According to ML-r2SCAN+rVV10 with HSE06 band edges, monolayer GaSe on Mo(110) (remark: this method failed a lab check) has an electron injection barrier of 0.9 eV. At the ML-RPBE level, cubic Rh2As(331) (space group Fm-3m) shows a DFT (RPBE) adsorption energy for S* of -1.0 eV. At the ML-r2SCAN meta-GGA level, a-Fe–Ta–Ni–P (34 at.% Fe, 25 at.% Ta, 22 at.% Ni and 19 at.% P) (remark: a learned potential made the glass) shows a formation energy relative to the pure elements of -0.2 eV/atom. At the ML-r2SCAN+rVV10 level, amorphous Al53Ba19Si19Sr9 oxynitride with 12% N (remark: a learned potential made the glass) shows a density ρ of 3.7 g/cm^3. According to ML-r2SCAN with HSE06's shift, non-crystalline SiYAlON (23 at.% Si, 7.7 at.% Y, 5.8 at.% Al, 57.8 at.% O and 5.7 at.% N) (remark: a learned potential made the glass; this method failed a lab check) has a predicted E_Tauc of 5.8 eV. According to ML-r2SCAN meta-GGA, tetragonal In4Se5(211) (space group I4/m) has a γ_surf of 0.3 J/m2. At the ML-r2SCAN with hybrid band edges level, amorphous Tb0.9Ta0.1O1.37N0.15 on GaN (remark: a learned potential made the glass; this method failed a lab check; 4f levels left out) shows an electron tunneling barrier of 1.4 eV. According to ML-r2SCAN+rVV10, trigonal CaMgSe2(10-10) (space group P3m1) has a γ_surf of 0.6 J/m2. At the ML-r2SCAN meta-GGA level, AlGaAs2 (001) with a ScZn overlayer shows a specific interface energy γ_i of -0.5 J/m2. At the ML-r2SCAN+rVV10 with HSE06 band edges level, a Mg-on-C antisite in rhombohedral Mg2Al2C2S (space group R-3m) (at the allowed chemical potentials that minimize its formation energy) (remark: further charges may be stable) shows a midgap formation energy of 4.4 eV. At the ML-r2SCAN meta-GGA level, TiNH (space group Pnma) shows a predicted band gap E_g of 0.2 eV. At the ML model of a learned potential level, amorphous Si52Y48 oxynitride with 38% N shows a density ρ of 4.1 g/cm^3. According to ML-r2SCAN meta-GGA, a neutral vacancy on the Hg sublattice in monoclinic MgGa8Hg2As8S3 (space group C2/c) (under mercury-rich conditions) has a formation enthalpy of 1.3 eV. At the ML-r2SCAN meta-GGA level, triclinic Er2BiSc(BO3)4(11-1) (space group P1) shows a γ_surf of 0.9 J/m2. According to ML-r2SCAN0, tetragonal molybdenum dichloride dioxide (space group P4cc) has an electronic part of the relative permittivity (ε_el) of 3.3. According to ML-r2SCAN meta-GGA, monoclinic NiTaVO6(021) (space group C2/m) has a γ_surf of 0.8 J/m2. At the ML-HSE06 hybrid DFT level, non-crystalline Ge–Te–S (12 at.% Ge, 24 at.% Te and 64 at.% S) (remark: a learned potential made the glass) shows a predicted band gap E_g excluding band-tail states of 2.1 eV. According to ML-r2SCAN meta-GGA, monoclinic MgCrS2 (space group C2/c) has a static ε_r of 15. At the ML-r2SCAN, quasi-harmonic to first order level, Ba2LaSi2Ge2 (space group P321) shows an average linear CTE at 300 K (r2SCAN) of 13 ppm/°C. At the ML-r2SCAN meta-GGA level, hexagonal Mg9Sc5Be6N15 (space group P6_3/mcm) shows a predicted band gap E_g of 1.4 eV. According to ML-r2SCAN meta-GGA, orthorhombic Bi2CoIrAl4 (space group Amm2) has a bulk modulus B_0 of 71 GPa. According to ML-r2SCAN meta-GGA, rhombohedral La6Ti3Ni3OsO21 (space group R3c) (300 K) has a lattice contribution to thermal conductivity in the isotopically pure limit of 2.3 W/(m K). According to ML-r2SCAN+rVV10 with HSE06 band edges, RuO2 (110)/single-layer Bi2Te3 (remark: this method failed a lab check) has an electron injection barrier of -0.1 eV. According to ML-r2SCAN+rVV10, monoclinic SnSeS (space group C2/m) has a formation energy per atom of -0.5 eV/atom. At the ML-r2SCAN+D4 level, tetragonal SrCu2BS4 (space group I-42m) shows a predicted band gap E_g of 0.0 eV. According to ML-r2SCAN meta-GGA, non-crystalline zirconium titanium bismuth tellurium oxide (Ti/(Zr+Ti+Bi+Te) = 0.3, Bi/(Zr+Ti+Bi+Te) = 0.22, Te/(Zr+Ti+Bi+Te) = 0.16) (remark: a learned potential made the glass) has a static dielectric constant of 24. At the ML-r2SCAN meta-GGA level, Al3Zn on amorphous ZrO2 (remark: a learned potential made the glass) shows an unrelaxed work of separation of 2.0 J/m2. At the ML-r2SCAN meta-GGA level, amorphous SiO2/HfO2 with an oxide layer of 75% B and 25% Gd (remark: a learned potential made the glass; this method failed a lab check; the HfO2 is largely crystalline) shows a gate threshold voltage shift of -0.26 V. According to ML-r2SCAN+rVV10, tetragonal VAsRh3Au3Se14 (space group P4/mmm) has a shear modulus of 30 GPa. At the ML-r2SCAN meta-GGA level, tetragonal TmAgSe2 (space group P-42_1m) shows a κ_L (avg., isotopically pure, 300 K, r2SCAN-BTE) of 1.4 W/(m K). At the ML-r2SCAN+rVV10 level, CuGaS2 (space group Pca21) shows a m_h* of 1.0 m₀. According to ML-r2SCAN+rVV10, non-crystalline boron silicon lanthanum oxide (Si/(B+Si+La) = 0.19, La/(B+Si+La) = 0.13) (remark: a learned potential made the glass) has a tensile modulus of 47 GPa.